All results below come from a machine-learned surrogate that estimates what the named method would give; none is a calculation or measurement. Some random noise has been added.

If surrogate HSE06 is used for interstitial Cr next to interstitial F in zinc-blende SiGe (F-43m, an ordered alloy), the resulting pair binding energy for neutral pair from neutral constituents (positive if bound) is 1.0 eV.
Method: surrogate r²SCAN+rVV10; property: relaxed work of separation; structure: In(101) in contact with Ni2Si(210) across an interface containing 2.4 atoms/nm² of B (remark: this method has passed no lab check, and failed one on pairs that react); value: about 1.93 J/m^2.
Density functional theory with surrogate r2SCAN puts the relaxed work of separation for a film of Pt(111) on corundum-type Al2O3(0001) with Cl at 12.8 atoms per nm² at the interface (remark: not checked against measurements) at 0.4 J/m^2.
Note on the aluminum interstitial adjacent to the sulfur interstitial (Al<sub>i</sub>–S<sub>i</sub>) in zincblende SiGe (compositionally ordered alloy): pair binding energy (neutral pair from neutral constituents, positive means attraction) with surrogate HSE06 is about 1.36 eV.
Result for the H_Ge-Mg_Ge associate in zinc-blende SiGe (chemically ordered alloy), surrogate HSE06 level, complex binding energy for neutral pair from neutral constituents (isolated defects minus complex): about 1.9 eV.
System: Zr at an interstitial site at the interface between ScSi and SiGe(001) (remark: an idealized interface); functional: surrogate r2SCAN; segregation energy per dopant atom: -2.3 eV.
We report the surrogate HSE06 complex binding energy for neutral defects (positive means attraction) for Si on Se's site next to Ta on Zn's site in zinc-blende ZnSe (F-43m) as 3.4 eV.
For the niobium–oxygen complex (Nbᵢ–Oᵢ) in silicon-I, the binding energy of the complex (neutral defects, > 0 is attractive) at the surrogate HSE06 level of theory is 0.2 eV.
System: Sb on Si's site next to interstitial H in zinc-blende SiGe (F-43m, an ordered alloy); functional: surrogate HSE06; pairing energy (energy cost of separating the pair) for neutral pair from neutral constituents: about 0.3 eV.
